CeBe4H7C9N6 in P-1, no. 2; ML-r2SCAN (remark: without LO-TO splitting); maximum zone-center phonon frequency (no LO-TO splitting): 3120 1/cm
(10-1) Mg3Hf2ZrN6 surface in C2/m, no. 12, from the bulk band edges; ML-r2SCAN; valence band maximum below the vacuum level: 4.30 eV
amorphous GeSiS (atomic ratio Ge:Si:S = 8:22:70); an ML model of a learned potential; density: 1.79 g/cm^3
MgCd2BeTe4 in I-4, no. 82; ML-HSE06; predicted bandgap energy: 2.49 eV
PdCu5Zn4 in C2/m, (111) surface; ML-r2SCAN; γ_surf: 1.44 J m⁻²
GaAlC2 in R3m, Si on Ga's site; ML-HSE06 (remark: further charges may be stable); (1+/0) donor level above the valence band: 2.04 eV
PbHfO3/BaTi0.25Hf0.75O3, coherently strained to (001)-oriented SrZrO3; an ML model of a dielectric-dependent hybrid + SOC (remark: this method failed a lab check); E_v(PbHfO3) - E_v(BaHf0.75Ti0.25O3): 0.93 eV
BaO2H2 (001) (P21/c)/ZnS (10-10) (P63mc) [4H polytype] heterojunction; ML-r2SCAN+rVV10 with HSE06 band edges; E_v(BaO2H2) - E_v(ZnS): -1.33 eV
La2Si2Br2P3Rh in P21, no. 4; ML-PBEsol; B_0: 59 GPa
P4/mmm TaRu(101) on F-43m AlSb(110); ML-r2SCAN+rVV10 with HSE06 band edges (remark: this method failed a lab check); electron Schottky barrier: 0.81 eV
(010) SbClF2 surface in Ama2, no. 40; ML-r2SCAN; valence band maximum below the vacuum level: 7.82 eV
LuP2O2N3 in P21/c, no. 14, lutetium-on-nitrogen antisite defect (Lu_N); ML-r2SCAN with HSE06 band edges (remark: further charges may be stable); acceptor ionization energy (0/1-): 3.88 eV
amorphous Si26.7Zn6.8Ti2.1O64.4; ML-r2SCAN+rVV10 (remark: a learned potential made the glass); Young's modulus: 62 GPa
Li2Be21Zn8S30 in Pmm2, no. 25; ML-HSE06; predicted bandgap energy: 3.75 eV
film of CdV on a-HfSiO4; ML-r2SCAN (remark: a learned potential made the glass); work per unit area to separate the interface without relaxation: 0.46 J m⁻²
β-AlGaO3/β-Al0.75In0.5Ga0.75O3, coherently strained to (001)-oriented β-AlGaO3; an ML model of a dielectric-dependent hybrid + SOC (remark: this method failed a lab check); E_c(β-Al0.75In0.5Ga0.75O3) - E_c(β-AlGaO3): -1.05 eV
Hf2Ni2Sb in P4/mbm, no. 127; ML-r2SCAN; predicted bandgap energy: 0.00 eV
BiAlHf2Ti4O16 in C2/c, no. 15; ML-r2SCAN+rVV10; B_0: 198 GPa
(0001) Nb2V3Cr surface in R-3m, no. 166; ML-r2SCAN; vacuum work function: 3.58 eV
(001) SrCaPrSbO6 surface in P-1, no. 2; ML-r2SCAN; γ_surf: 1.16 J m⁻²
PdTa2O6 in Fm-3m; ML-r2SCAN; B_0: 249 GPa
GaP/GaSb, coherently strained to (110)-oriented Ge; ML-HSE06 + SOC (remark: this method failed a lab check); E_c(GaSb) - E_c(GaP): -0.15 eV
Hf7Mg20In10Au in P-31m; ML-r2SCAN; predicted bandgap energy: 0.00 eV
P212121 As2O5(110) on P4/nbm BaAl2Te4(100), fit 2; ML-r2SCAN+rVV10 with HSE06 band edges; E_v(As2O5) - E_v(BaAl2Te4): -2.55 eV
ScB2 on AlGaN2(0001); ML-r2SCAN; interface energy: -0.61 J m⁻²
V3B2 (100) (P4/mbm) covered by NiAs (10-10) (P63/mmc); ML-r2SCAN+rVV10 (remark: this method failed a lab check); interface separation energy: 3.75 J m⁻²
Ir (001)/CaMoO4 (112); ML-r2SCAN+rVV10 (remark: this method failed a lab check); work of interfacial separation per unit area: 1.02 J m⁻²
SrAl2O(BO3)2 in R32, no. 155, platinum substitutional on aluminum (Pt_Al); ML-r2SCAN with HSE06 band edges (remark: further charges may be stable); acceptor ionization energy (0/1-): 3.74 eV
RhO2 on Ga2AsP(001); ML-r2SCAN; interface energy: -2.67 J m⁻²
6H-SiC (000-1) contacted by IrSi; ML-r2SCAN; interface energy: 1.60 J m⁻²
Ca2Zr3O8 in C2/m, no. 12; ML-r2SCAN (remark: without LO-TO splitting); maximum zone-center phonon frequency (no LO-TO splitting): 659 1/cm
Sc3Te4 in bilayer form; ML-r2SCAN+rVV10 (remark: this method failed a lab check); separation work: 0.311 J m⁻²